Surrogate-model predictions

## w-aluminum nitride, beryllium–sodium defect pair (Be_Al–Na_Al)
ML-HSE06 results
E_bind (Fermi level in the middle of the gap, > 0 is attractive): -0.94 eV

## zinc-blende Si0.5Ge0.5, pair made of substitutional gold on the silicon site and vanadium at an interstitial site, ordered arrangement of the alloy atoms
surrogate HSE06 results
E_bind ((Au_Si–vanadium_i)^{2-} from Au_Si^{2-} + vanadium_i^{0}, > 0 is attractive): 1.19 eV

## zinc-blende indium phosphide, fluorine–molybdenum defect pair (F_P–Mo_In)
surrogate HSE06 results
E_bind ((F_P–Mo_In)^{0} from F_P^{0} + Mo_In^{0}, > 0 is attractive): 1.04 eV

## alumina (No. 167), vacancy-mediated tungsten diffusion on the aluminum sublattice, corundum, neutral
ML-estimated r²SCAN results
migration barrier: 3.01 eV

## c-boron arsenide, silicon–tantalum defect pair (Si_As–Ta_B)
surrogate HSE06 results
remark: shallow levels aren't counted
(+/0) donor level below the conduction band: 0.6 eV

## 2H-tungsten diselenide, rhenium–lithium defect pair (Re_W–Li_i)
ML-HSE06 results
remark: shallow levels aren't counted
(2+/+) double donor level above the valence band: 0.65 eV

## cuprous oxide (No. 224), argon hopping between interstitial positions, cuprite, neutral
ML-predicted HSE06 results
migration barrier: 0.29 eV

## monoclinic hafnium oxide (No. 14), silver–calcium defect pair (Ag_Hf–Ca_Hf)
ML-estimated HSE06 results
E_bind ((Ag_Hf–Ca_Hf)^{4-} from Ag_Hf^{2-} + Ca_Hf^{2-}, > 0 is attractive): -0.39 eV

## cubic gallium antimonide, lithium–carbon defect pair (Li_Ga–C_i)
ML-HSE06 results
E_bind (neutral pair from neutral constituents, > 0 is attractive): 1.6 eV

## disilicon dinitride oxide (No. 36), manganese hopping between interstitial positions, orthorhombic, +1 charge state
ML-predicted r²SCAN results
migration barrier: 0.34 eV

## 4H-silicon carbide (No. 186), nitrogen–platinum defect pair (N_C–Pt_Si)
ML-estimated HSE06 results
E_bind ((N_C–Pt_Si)^{-} from N_C^{+} + Pt_Si^{2-}, > 0 is attractive): 1.87 eV

## monoclinic ZrO2 (P21/c), Ba on Zr's site next to W on Zr's site
ML-estimated HSE06 results
remark: shallow levels aren't counted
(3+/2+) triple donor level above the valence band: 0.27 eV